Neural-network predictions for known or invented materials (not simulated directly)

* Mn16Al2Zn4Pd3 (P-1): ML-r²SCAN modulus of rigidity 48.7 GPa